Estimates, from a fitted model

For each compound: ML-estimated maximum zone-centre phonon frequency [cm⁻¹]; ML-estimated formation enthalpy [eV/atom]; ML-estimated shear modulus [GPa]; ML-estimated bulk modulus [gigapascals]
Ge3Si3Co2C | 596 -0.09 80 140
Rb2AgBiBr6 | 179 -1.2 8 23.4
ZnNb2Se4 | 309 -0.9 37 78
monoclinic KSeGeN (P2_1/c) | 909 -0.63 17 34.6
BiGa(FeO3)2 | 725 -1.7 52 132
Pd3Ag3F19 | 576 -1.3 14 31.4
BiNaRb2Br6 | 182 -1.5 8 16.0
KNbN2 | 949 -0.9 34 68
titanium(IV) sulfate | 1335 -1.9 35 46.6
Rb6LiIn4IBr18 | 275 -1.5 6.7 13.6
Ag2GeMgTe4 | 267 -0.31 14 39.1
Li2Ge2SeO6 | 852 -1.8 29 53
Ni2C | 740 0.07 72 218
Ag3AlO3 | 716 -1.3 17 94
CsI3Cl4 | 282 -0.76 4.7 8.5
CaH2CBrO3 | 3270 -1.7 18 36.6